Crystal & Method & Remark & Work of adhesion (Wad) [J/m²] \\
\hline
bilayer NiI2 & ML-r²SCAN+rVV10 & this method failed a lab check & 0.228 \\
BL RhTeCl & ML-r²SCAN+rVV10 & this method failed a lab check & 0.290 \\
bilayer Sb2SeS2 & ML-r²SCAN+rVV10 & this method failed a lab check & 0.287 \\
BL ZrTaS4 & ML-r²SCAN+rVV10 & this method failed a lab check & 0.320 \\
bilayer AlGeSe & ML-r²SCAN+rVV10 & this method failed a lab check & 0.241 \\
BL Nb2GeTe4 & ML-r²SCAN+rVV10 & this method failed a lab check & 0.328 \\
BL GeTi & ML-r²SCAN+rVV10 & this method failed a lab check & 0.405 \\
BL RbHg5Cl11 & ML-r²SCAN+rVV10 & this method failed a lab check & 0.374 \\